Estimates from a network trained on simulations for materials that may not exist (not first-principles results)

ML-r2SCAN gives MgV2As [Cmcm] a free-carrier plasma frequency of 2.7 eV.

ML-r2SCAN predicts that Ca4Ga4Sn6Au [Imma] has a free-carrier plasma frequency of 4.0 eV.

ML-r2SCAN predicts that LaTaSi [P4/nmm] has a free-carrier plasma frequency of 3.2 eV.

ML-r2SCAN predicts that Y6NiZn2 [P-62m] has a free-carrier plasma frequency of 2.4 eV.

ML-r2SCAN predicts that TaCo2Ir [P4/mmm] has a free-carrier plasma frequency of 4.1 eV.

ML-r2SCAN gives Sc3In2Te2 [R-3m] a free-carrier plasma frequency of 2.8 eV.

ML-r2SCAN predicts that Sc2InIr3 [P4/mmm] has a free-carrier plasma frequency of 3.4 eV.

ML-r2SCAN predicts that YMg6Ag [P-6m2] has a free-carrier plasma frequency of 4.0 eV.

ML-r2SCAN predicts that Dy2Fe5B4 [Fmmm] has a free-carrier plasma frequency of 2.4 eV.

ML-r2SCAN predicts that La2PtGa3 [Pmm2] has a free-carrier plasma frequency of 3.2 eV.

ML-r2SCAN predicts that Sr2CaGe2N2 [P21/m] has a free-carrier plasma frequency of 2.4 eV.

ML-r2SCAN predicts that Al2ZnNi2B3Ru5 [Cm] has a free-carrier plasma frequency of 3.0 eV.

ML-r2SCAN gives ZrPd9Au2 [P4/mmm] a free-carrier plasma frequency of 4.0 eV.

ML-r2SCAN gives Sr3F2Pt2Ga4 [P-3m1] a free-carrier plasma frequency of 4.1 eV.

ML-r2SCAN predicts that La21Fe8Si7C12 [Fm-3m] has a free-carrier plasma frequency of 1.1 eV.

ML-r2SCAN predicts that Mg5Ti15Co4Rh2 [P1] has a free-carrier plasma frequency of 1.4 eV.

ML-r2SCAN predicts that Sr2ScIr2 [C2/m] has a free-carrier plasma frequency of 2.5 eV.

ML-r2SCAN predicts that MgAg6Rh4 [P-6m2] has a free-carrier plasma frequency of 4.3 eV.

ML-r2SCAN predicts that ScZn4In [F-43m] has a free-carrier plasma frequency of 5.1 eV.

ML-r2SCAN gives AlPd15Sn4 [P4/mmm] a free-carrier plasma frequency of 2.4 eV.

ML-r2SCAN predicts that BaCa3Ni2SnSbPd2 [P4/nmm] has a free-carrier plasma frequency of 3.0 eV.

ML-r2SCAN predicts that Sr2Sb [R-3m] has a free-carrier plasma frequency of 1.6 eV.

ML-r2SCAN gives SrCa7Cu24P20 [P1] a free-carrier plasma frequency of 2.2 eV.

ML-r2SCAN+rVV10 predicts that V2P3S [Pm] has a free-carrier plasma frequency of 2.2 eV.

ML-r2SCAN predicts that GdPt [Pnma] has a free-carrier plasma frequency of 3.7 eV.

ML-r2SCAN gives ZrYIn2 [Fm-3m] a free-carrier plasma frequency of 4.1 eV.

ML-r2SCAN gives Sr6Ho3MgGa11Pd2 [Immm] a free-carrier plasma frequency of 2.4 eV.

ML-r2SCAN predicts that Mg3Mn2AlPtAu12 [Cmc21] has a free-carrier plasma frequency of 4.3 eV.

ML-r2SCAN gives Ca2Ga [Pnma] a free-carrier plasma frequency of 2.0 eV.

ML-r2SCAN gives Ti4AuAl [P4/mmm] a free-carrier plasma frequency of 3.3 eV.

ML-r2SCAN predicts that Hf2TaFe [P4/mmm] has a free-carrier plasma frequency of 4.7 eV.

ML-r2SCAN gives MgCu3Ir2O8 [C2/m] a free-carrier plasma frequency of 1.1 eV.